Estimates for ideal, clean interfaces

* cubic CoSi(110)/orthorhombic TaB(010): ML-estimated r2SCAN+rVV10 work of separation 4.65 J/m²
* orthorhombic Sn$_2$S$_3$(101)/cubic Si(110): ML-estimated r2SCAN+rVV10 work of separation 0.92 J/m²
* orthorhombic CrB(010)/cubic SrF$_2$(111): ML-estimated r2SCAN+rVV10 (remark: this method failed a lab check: work of separation) work of separation 0.71 J/m²
* cubic LuN(100)/tetragonal Si$_3$Ge(110) [diamond structure (100)]: ML-estimated r2SCAN+rVV10 work of separation 1.57 J/m²
* monoclinic TaSe$_3$(10$\bar{1}$)/hexagonal AuSn(10$\bar{1}$1): ML-estimated r2SCAN+rVV10 work of separation 0.5 J/m²
* tetragonal PdHg(101)/monoclinic TiO(20$\bar{1}$): ML-estimated r2SCAN+rVV10 work of separation 2.16 J/m²
* tetragonal Co$_2$B(110)/TiSi$_2$(010) [Cmcm]: ML-estimated r2SCAN+rVV10 work of separation 4.89 J/m²
* cubic TaIr$_3$(111)/rhombohedral PtCoO$_2$(01$\bar{1}$2): ML-estimated r2SCAN+rVV10 work of separation 3.04 J/m²
* Rh(001)/LaB$_6$(111) interface: ML-estimated r2SCAN+rVV10 (remark: this method has passed no lab check, and failed one on pairs that react) work of separation 3.45 J/m²
* cubic LuMg(100)/tetragonal CuAl$_2$(211): ML-estimated r2SCAN+rVV10 work of separation 3 J/m²
* hexagonal Co(10$\bar{1}$0)/tetragonal LaCuOSe(101): ML-estimated r2SCAN+rVV10 (remark: this method failed a lab check: work of separation) work of separation 1.8 J/m²
* orthorhombic YSi(010)/orthorhombic TlI(010): ML-estimated r2SCAN+rVV10 (remark: this method failed a lab check: work of separation) work of separation 0.74 J/m²
* orthorhombic Ru$_2$Si(001)/cubic LuRh$_2$(100): ML-estimated r2SCAN+rVV10 work of separation 3.85 J/m²
* cubic Ni(100)/monoclinic Nb$_6$C$_5$(021): ML-estimated r2SCAN+rVV10 work of separation 3.24 J/m²
* orthorhombic Ru$_2$Si(001)/monoclinic As$_2$Te$_3$(100): ML-estimated r2SCAN+rVV10 (remark: this method failed a lab check: work of separation) work of separation 1.59 J/m²
* hexagonal WC(10$\bar{1}$0)/tetragonal Mo$_2$B(001): ML-estimated r2SCAN+rVV10 work of separation 6.38 J/m²
* Fm-3m Au(111) on C2/c SnNb2O6(100): ML-estimated r2SCAN+rVV10 (remark: this method failed a lab check: work of separation) work of separation 0.64 J/m²
* Pmmn RuB2(001) on Fm-3m Co2MnSi(110): ML-estimated r2SCAN+rVV10 work of separation 3.47 J/m²
* R-3 CaSnO3(01-12) on P63/mmc WSe2(0001): ML-estimated r2SCAN+rVV10 work of separation 0.42 J/m²
* Pm-3m BaSnO3(100) on R-3m CuFeO2(01-12): ML-estimated r2SCAN+rVV10 work of separation 2.07 J/m²
* P63/mmc Tc(0001) on P-6m2 MoC(11-20): ML-estimated r2SCAN+rVV10 work of separation 4.91 J/m²
* cubic Cu(100)/orthorhombic Rb$_2$Se$_3$(010): ML-estimated r2SCAN+rVV10 (remark: this method failed a lab check: work of separation) work of separation 1.04 J/m²
* monoclinic HfZrO$_4$(001) [ferroelectric hafnia (100)]/cubic GeTe(110): ML-estimated r2SCAN+rVV10 work of separation 0.45 J/m²
* cubic Cr$_3$Si(110)/cubic SnTe(110): ML-estimated r2SCAN+rVV10 (remark: this method failed a lab check: work of separation) work of separation 3.26 J/m²
* Pnma SrRuO3(010) on I4/mcm Ta2B(001): ML-estimated r2SCAN+rVV10 work of separation 6.57 J/m²
* cubic NaF(100)/orthorhombic As$_2$SO$_6$(001): ML-estimated r2SCAN+rVV10 work of separation 0.25 J/m²
* hexagonal TiB$_2$(0001)/tetragonal Ti$_2$N(110): ML-estimated r2SCAN+rVV10 work of separation 6.42 J/m²
* cubic VIr$_3$(110)/cubic Ba$_3$SnO(110): ML-estimated r2SCAN+rVV10 work of separation 2.08 J/m²
* hexagonal Cr$_2$AlC(0001)/tetragonal HfO$_2$(001): ML-estimated r2SCAN+rVV10 (remark: this method failed a lab check: work of separation) work of separation 2.22 J/m²
* Pm-3m Ti3AlC(100) on P213 PdGa(110): ML-estimated r2SCAN+rVV10 work of separation 3.09 J/m²
* Au(001)/α-silicon nitride-structured Si$_3$N$_4$(0001) interface: ML-estimated r2SCAN+rVV10 (remark: this method failed its lab check) work of separation 1.03 J/m²
* Pm-3m YPt3(110) on P-3m1 Pr2O2S(0001): ML-estimated r2SCAN+rVV10 (remark: this method failed a lab check: work of separation) work of separation 1.66 J/m²